Estimates, from a fitted model

Table. ML-estimated thermal conductivity [W/(m K)].
Ce0.001Ca0.43F2.57: 1.74
Fe3Ga5SrO13: 4.99
Cu3GeAs7: 2.91
lanthanum dicyanamide (LaC6N9): 4.86
MnAsRu2: 12.5
Al0.89Ga0.11As: 21.6
Sm2Hf2O7: 1.96
MgSiAs0.04P1.96: 14.2
BaHfGe3O9: 2.30
TaAg7Se6: 0.288
Zr2CeKO6: 3.05
RuFe2: 41.0
Ga1.9As0.1: 28.1
PbS0.15Se0.35Te0.49V0.01: 0.99
CsNd(WO4)2: 2.21
VPr3SiO9: 1.70